Learned estimates of DFT results (not calculations).

According to ML-r²SCAN+rVV10, glassy S69Te31 (remark: a learned potential made the glass) has a formation energy of 0.13 eV/atom. According to ML-r²SCAN+U, the neutral Vac_O defect in Sr3V2O6 (C2/c, No. 15) (O-rich) has a defect formation energy of 5.77 eV. At the ML-r²SCAN+rVV10 level, ordered HgSe0.75S0.25 (C2, No. 5) shows a predicted band gap of 0.92 eV. At the ML-r2SCAN level, a solid solution of tin in titanium at a temperature of 500 K shows a free energy of segregation to grain boundaries of -0.24 eV. According to ML-HSE06 on a learned potential's paths, yttrium vacancy hopping in Y3Rh5S12 (Ia-3d, No. 230) (ion charge: 3, path: the easiest) has a migration barrier of 2.00 eV. According to ML-r2SCAN, melt-quenched amorphous Si-Al-Ta-Sr-O-N (cation ratio Si:Al:Ta:Sr = 57:28:8:7, N/(N+O) = 0.2) (remark: a learned potential made the glass) has a formation energy of -2.57 eV/atom. According to ML-r2SCAN, a Ce6PtZrO15(3 1 1) slab (Fmmm, No. 69) has an ionization energy of 5.56 eV. At the ML-r²SCAN+rVV10 with HSE06 band edges level, rhombohedral strontium nitride iodide (10-14) on magnesium selenide (110) [F-43m] shows a valence offset (film less substrate) of 1.26 eV. At the ML-r²SCAN and HSE06 level, cobalt(II) metaphosphate (P63/mmc, No. 194) shows a static permittivity of 5.92. At the ML model of a dielectric-dependent hybrid + spin-orbit coupling level, the potassium niobate/NaTa0.5Sb0.5O3 heterojunction, coherently strained to (001)-oriented AgSbO3 (remark: this method failed a lab check) shows an electron barrier from the first layer into the second of 1.79 eV. According to ML-r²SCAN with HSE06's shift, amorphous Ge17As17S35Se31 (remark: a learned potential made the glass; this method failed a lab check) has a predicted Tauc gap of 2.03 eV. At the ML-r²SCAN+rVV10 level, amorphous Ge28As35S37 (remark: a learned potential made the glass) shows a formation energy of -0.08 eV/atom. At the ML-r2SCAN level, Zr2Rh3Cu (Pmc21) shows a plasma frequency of 2.86 eV. At the ML-r²SCAN+rVV10 with HSE06 band edges level, titanium aluminide (101)/strontium molybdate (001) shows an electron barrier of 0.60 eV. At the ML model of a dielectric-dependent hybrid + spin-orbit coupling level, SrZr0.75Sn0.25O3/BaZr0.25Ti0.75O3 on PbZr0.25Sn0.75O3(001) (remark: this method failed a lab check) shows an electron barrier from the first layer into the second of -2.31 eV. According to ML-HSE06, BaAl2Te2S2 (Cccm, No. 66) has an electronic permittivity of 4.98. At the ML-HSE06 level, Ba2FeUO6 (Fm-3m, No. 225) shows an electronic permittivity of 4.69. At the ML-r2SCAN level, potassium scandium double tungstate (P-3m1, No. 164) shows a static permittivity of 7.8. At the ML-r2SCAN level, Mg2Ti2O4(O2) (Pmma, No. 51) shows an electronic permittivity by r2SCAN of 4.28. At the ML-r²SCAN+rVV10 level, TiN(001) on La2SiO5(−101) (X1 oxyorthosilicate structure) (remark: this method failed a lab check) shows a work of separation of 1.07 J/m². According to ML-r2SCAN, CsPrPdO3 (Cc, No. 9) has a static permittivity of 13.9. According to ML-r2SCAN, La2Pt6C (Fm-3m, No. 225) has a phonon-limited resistivity at 300 K of 43.0 μΩ cm. According to ML-r²SCAN with HSE06 band edges, c-BN(001) with a trichromium silicide overlayer (remark: this method failed a lab check) has an electron barrier of 3.26 eV. At the ML-r2SCAN level, Sr2TaN3 (C2/c, No. 15) shows a mean electron mass of 1.02 m_e.